{"compound": "Ba-Ca-Al-Cu compound Ba3Ca7Al4Cu3", "space_group": "P-1, triclinic", "method": "ML-r2SCAN", "density of states at the Fermi level [per eV per atom]": 0.596}